ML estimates for real and hypothetical materials (not first-principles results)

formula; space group; system; theory; valence band maximum below the vacuum level [eV]
hexagonal NaCuTe; P63/mmc; (0001) facet, from the bulk band edges; ML-HSE06; 2.43
FeC6As2O4Br2·2H2O; P-1; (010) surface, from the bulk band edges; ML-r2SCAN+rVV10; 5.08